Estimated by a model fitted to DFT

P63/mcm Hf5Ge3(10-10) on P4/nmm SmSF(001); ML-predicted r2SCAN+rVV10 (remark: this method failed a lab check: work of separation); work of interfacial separation: 2.37 J m⁻²
hexagonal Ru(10-10)/bcc K(110); ML-predicted r2SCAN+rVV10; work of interfacial separation: 1.43 J m⁻²